Estimates from a network trained on simulations

Compound  Space group  Case  Theory  Result
Sr2BeAg3Ge4P8  No. 217  calculated at 300 K  ML-DFT-r2SCAN  isotopically pure lattice thermal conductivity 1.0 W/(m K)
Ni2(Te2S5)(TeS3)  No. 2  calculated at 300 K  ML-DFT-r2SCAN  isotopically pure lattice thermal conductivity 1.8 W/(m K)
MgGa2SnAs4  No. 121  -  ML-DFT-r2SCAN  mean lattice thermal conductivity with one isotope of each element at 300 K by the Boltzmann equation in r2SCAN 17 W/(m K)
Ti2Ni2GaSb  No. 122  -  ML-r2SCAN+rVV10  mean lattice thermal conductivity with one isotope of each element at 300 K by the Boltzmann equation in r2SCAN 15 W/(m K)
B9H14C3N4O4  No. 2  calculated at 300 K  ML-DFT-r2SCAN  isotopically pure lattice thermal conductivity 2.4 W/(m K)
AgBeGaTe3  Cc  -  ML-r2SCAN+rVV10  mean lattice thermal conductivity with one isotope of each element at 300 K by the Boltzmann equation in r2SCAN 3 W/(m K)
CaCo2O4  No. 62  -  ML-DFT-r2SCAN  mean lattice thermal conductivity with one isotope of each element at 300 K by the Boltzmann equation in r2SCAN 31 W/(m K)
LaAg5Te4  No. 71  calculated at 300 K  ML-r2SCAN+rVV10  isotopically pure lattice thermal conductivity 0.4 W/(m K)
NiZn2GaTe4  No. 121  calculated at 300 K  ML-r2SCAN+rVV10  isotopically pure lattice thermal conductivity 9 W/(m K)
NiMgRhF6  No. 102  calculated at 300 K  ML-DFT-r2SCAN  isotopically pure lattice thermal conductivity 10 W/(m K)
CaZrO3  No. 15  calculated at 300 K  ML-DFT-r2SCAN  isotopically pure lattice thermal conductivity 5 W/(m K)
Mn2TlCdInTe5  No. 163  calculated at 300 K  ML-DFT-r2SCAN  isotopically pure lattice thermal conductivity 0.4 W/(m K)
K2GeP2  No. 72  calculated at 300 K  ML-DFT-r2SCAN  isotopically pure lattice thermal conductivity 1.9 W/(m K)
ZnSiN2  No. 122  temperature: 300  ML-DFT-r2SCAN  mean lattice thermal conductivity with one isotope of each element at 300 K by the Boltzmann equation in r2SCAN 56 W/(m K)
Mg2SeS  R3m  temperature: 300  ML-r2SCAN+rVV10  mean lattice thermal conductivity with one isotope of each element at 300 K by the Boltzmann equation in r2SCAN 21 W/(m K)
CdZnPdO4  Imma  at 300 K  ML-DFT-r2SCAN  isotopically pure lattice thermal conductivity 12 W/(m K)
LiCdCuSnSeS3  P1  at 300 K  ML-DFT-r2SCAN  isotopically pure lattice thermal conductivity 4 W/(m K)
CuZnGaSe3  Cm  at 300 K  ML-r2SCAN+rVV10  isotopically pure lattice thermal conductivity 9 W/(m K)
Li3Bi3P4C6O28  No. 148  calculated at 300 K  ML-DFT-r2SCAN  isotopically pure lattice thermal conductivity 1.2 W/(m K)
Ag2NiGaF7 weberite  -  calculated at 300 K  ML-r2SCAN+U  isotopically pure lattice thermal conductivity 1.2 W/(m K)
HfTi2Sn9O24  No. 2  calculated at 300 K  ML-DFT-r2SCAN  isotopically pure lattice thermal conductivity 17 W/(m K)
Cs2GeS3  No. 12  calculated at 300 K  ML-r2SCAN+rVV10  isotopically pure lattice thermal conductivity 0.5 W/(m K)
MgAl2TeMo2O9  P21/m  at 300 K  ML-r2SCAN+U  isotopically pure lattice thermal conductivity 6 W/(m K)
BP  No. 216  calculated at 300 K  ML-DFT-r2SCAN  isotopically pure lattice thermal conductivity 323 W/(m K)
YAu3S3  No. 167  calculated at 300 K  ML-r2SCAN+rVV10  isotopically pure lattice thermal conductivity 1.5 W/(m K)
CdBeS2  No. 19  calculated at 300 K  ML-r2SCAN+rVV10  isotopically pure lattice thermal conductivity 7 W/(m K)
ordered Hf0.75Zr0.25CO4  No. 15  -  ML-DFT-r2SCAN  mean lattice thermal conductivity with one isotope of each element at 300 K by the Boltzmann equation in r2SCAN 3 W/(m K)
Mg3Sb2As4N10O5  Pmmn  at 300 K  ML-r2SCAN+U  isotopically pure lattice thermal conductivity 7 W/(m K)
Mn2Sn4S7O  No. 6  calculated at 300 K  ML-r2SCAN+rVV10  isotopically pure lattice thermal conductivity 1.1 W/(m K)
Mg2BaBe2Se5  No. 119  calculated at 300 K  ML-r2SCAN+rVV10  isotopically pure lattice thermal conductivity 4 W/(m K)
KNaLiP7  Pbca  -  ML-r2SCAN+rVV10  mean lattice thermal conductivity with one isotope of each element at 300 K by the Boltzmann equation in r2SCAN 0.5 W/(m K)
Y4MgS7  No. 8  calculated at 300 K  ML-DFT-r2SCAN  isotopically pure lattice thermal conductivity 1.4 W/(m K)